Machine-learning estimates, not calculations

surrogate HSE06 gives the lithium–silver complex (LiZr–AgZr) in monoclinic zirconium oxide (remark: shallow levels aren't counted) an acceptor level (0/-1) above E_v of 0.95 eV.
surrogate HSE06 predicts that the indium–hafnium complex (InMg–HfMg) in rock-salt magnesia (remark: shallow levels aren't counted) has a double donor level (+2/+1) above E_v of 5.11 eV.
ML-estimated HSE06 gives a complex of an interstitial vanadium atom and substitutional germanium in diamond cubic silicon (remark: shallow levels aren't counted) a donor level (+1/0) above E_v of 1.01 eV.
surrogate HSE06 predicts that Ga on Si's site next to Ru on C's site in 4H-SiC in P63mc (remark: shallow levels aren't counted) has a triple donor level (+3/+2) above E_v of 1.04 eV.
ML-HSE06 gives the gallium–titanium complex (Ga_i–Ti_Ga) in zinc-blende gallium(III) phosphide (remark: shallow levels aren't counted) a double donor level (+2/+1) above E_v of 1.05 eV.
ML-predicted HSE06 predicts that the titanium–arsenic complex (TiGa–AsGa) in hexagonal gallium(III) nitride (remark: shallow levels aren't counted) has a triple donor level (+3/+2) above E_v of 1.88 eV.
ML-estimated HSE06 gives Ga on Hf's site next to Sc on Hf's site in HfZrO4 in Pc (an ordered alloy) (remark: shallow levels aren't counted) a transition level (-2/-4) above E_v of 5.41 eV.
ML-estimated HSE06 gives the silicon–carbon complex (SiB–CB) in h-boron nitride in P6_3/mmc (remark: shallow levels aren't counted) an acceptor level (0/-1) above E_v of 4.79 eV.
surrogate HSE06 predicts that the chlorine–beryllium complex (ClTe–BeZn) in cubic zinc telluride (remark: shallow levels aren't counted) has a transition level (+1/-1) above E_v of 1.75 eV.
ML-predicted HSE06 predicts that the chromium–zinc complex (Cr_i–Zn_La) in hexagonal lanthanum(III) oxide in P-3m1 (remark: shallow levels aren't counted) has a double acceptor level (-1/-2) above E_v of 4.7 eV.
estimated HSE06 predicts that the nickel–vacancy complex (Ni_i–V_O) in rutile stannic oxide (remark: shallow levels aren't counted) has a double donor level (+2/+1) above E_v of 2.23 eV.
ML-HSE06 predicts that the sodium–lanthanum complex (NaHf–LaHf) in monoclinic hafnium dioxide (remark: shallow levels aren't counted) has a double acceptor level (-1/-2) above E_v of 1.17 eV.
ML-HSE06 gives the zirconium–silicon complex (ZrGa–SiGa) in ZB gallium(III) arsenide (remark: shallow levels aren't counted) a transition level (+2/0) above E_v of 1.33 eV.
estimated HSE06 predicts that the chlorine–carbon complex (ClO–CZr) in zirconium orthosilicate in I4_1/amd (remark: shallow levels aren't counted) has a triple donor level (+3/+2) above E_v of 0.16 eV.
surrogate HSE06 predicts that Ba on Si's site next to interstitial Cu in Si2N2O in Cmc21 (remark: shallow levels aren't counted) has a double donor level (+2/+1) above E_v of 0.17 eV.
surrogate HSE06 gives the iron–yttrium complex (Fe_i–Y_Al) in corundum (aluminium oxide) (remark: shallow levels aren't counted) a double donor level (+2/+1) above E_v of 3.15 eV.
ML-estimated HSE06 gives Be on O's site next to Mo on Be's site in wurtzite BeO in P63mc (remark: shallow levels aren't counted) a double acceptor level (-1/-2) above E_v of 6.44 eV.
ML-HSE06 gives the magnesium–iron complex (MgSi–FeSi) in alpha-quartz silicon dioxide (remark: shallow levels aren't counted) a donor level (+1/0) above E_v of 0.79 eV.
ML-estimated HSE06 gives the magnesium–cadmium complex (MgCu–CdCu) in cuprite dicopper oxide (remark: shallow levels aren't counted) a double donor level (+2/+1) above E_v of 0.94 eV.
surrogate HSE06 gives the copper–rhenium complex (Cu_i–Re_W) in 2H-tungsten diselenide in P6_3/mmc (remark: shallow levels aren't counted) a donor level (+1/0) above E_v of 0.85 eV.
ML-HSE06 gives P on Ge's site next to Zn on Ge's site in α-quartz GeO2 in P3121 (remark: shallow levels aren't counted) a donor level (+1/0) above E_v of 1.39 eV.
surrogate HSE06 predicts that interstitial Mn next to interstitial Mn in C in Fd-3m (remark: shallow levels aren't counted) has a donor level (+1/0) above E_v of 3.7 eV.
ML-predicted HSE06 predicts that the tin–fluorine complex (SnCd–FTe) in zinc-blende cadmium telluride (remark: shallow levels aren't counted) has a transition level (+3/+1) above E_v of 0.32 eV.
ML-predicted HSE06 gives the gallium–boron complex (GaP–BIn) in zinc-blende indium(III) phosphide (remark: shallow levels aren't counted) a transition level (+4/+2) above E_v of 0.09 eV.